Estimates, from a fitted model

For each compound: ML-estimated Debye temperature [kelvin]; ML-estimated shear modulus [GPa]; ML-estimated formation energy [eV atom⁻¹]
In0.96Cd0.04 123 7.5 -0.03
Ir₀.₅₈Ru₀.₃₄₂Mo₀.₀₁₈S₂ 369 73 -0.56
B₈Fe₃Sc₇ 646 104 -0.69
Fe₂La₃Pd 161 14.9 -0.23
Ni₄Te₃ 251 34.5 -0.24
Fe₀.₈Pd₀.₂As (#62) 385 73 -0.25
Co2Se3 322 44.6 -0.37
Ce₃Si 185 23.8 -0.49